# Properties predicted by machine learning for materials that may not exist

ML-r2SCAN predicts that glassy (Al2O3)0.78(Ta2O5)0.17(Sc2O3)0.05 (remark: a learned potential made the glass) has a per-atom formation energy of -3.11 eV/atom.
ML-r2SCAN predicts that amorphous Fe56Si29Ta15 oxide (remark: a learned potential made the glass) has a per-atom formation energy of -2.62 eV/atom.
ML-r²SCAN+D3 predicts that amorphous As9Si10Se56Te25 (remark: a learned potential made the glass) has a per-atom formation energy of -0.08 eV/atom.
ML-r²SCAN+D3 gives glassy Ge4As21Te46S29 (at.%) (remark: a learned potential made the glass) a per-atom formation energy of 0.02 eV/atom.
ML-r²SCAN+D3 gives amorphous Ge12Si11Te77 (remark: a learned potential made the glass) a per-atom formation energy of 0.06 eV/atom.
ML-r2SCAN predicts that glassy (Al2O3)0.46(BaO)0.35(SiO2)0.19 (remark: a learned potential made the glass) has a per-atom formation energy of -3.16 eV/atom.
ML-r2SCAN predicts that glassy Si0.84Mg0.16O1.079N0.508 (remark: a learned potential made the glass) has a per-atom formation energy of -2.23 eV/atom.
ML-r²SCAN+D3 gives glassy Si14Te66Se20 (at.%) (remark: a learned potential made the glass) a per-atom formation energy of -0.02 eV/atom.
ML-r2SCAN predicts that glassy Si0.69La0.31O1.607N0.159 (remark: a learned potential made the glass) has a per-atom formation energy of -2.99 eV/atom.
ML-r2SCAN predicts that glassy (Al2O3)0.74(Ta2O5)0.26 (remark: a learned potential made the glass) has a per-atom formation energy of -3.06 eV/atom.
ML-r²SCAN+D3 predicts that glassy As42Sb58 (at.%) (remark: a learned potential made the glass) has a per-atom formation energy of -0.01 eV/atom.
ML-r²SCAN+D3 gives glassy Sb13Se20S67 (at.%) (remark: a learned potential made the glass) a per-atom formation energy of 0.02 eV/atom.
ML-r²SCAN+D3 gives glassy As10Sb16Te50S24 (at.%) (remark: a learned potential made the glass) a per-atom formation energy of 0.00 eV/atom.
ML-r2SCAN predicts that glassy Si0.64Al0.2La0.16O0.929N0.594 (remark: a learned potential made the glass) has a per-atom formation energy of -2.32 eV/atom.
ML-r2SCAN predicts that glassy Si0.58La0.42O1.172N0.412 (remark: a learned potential made the glass) has a per-atom formation energy of -2.77 eV/atom.
ML-r²SCAN+D3 predicts that glassy Si3Sb20Se74S3 (at.%) (remark: a learned potential made the glass) has a per-atom formation energy of -0.07 eV/atom.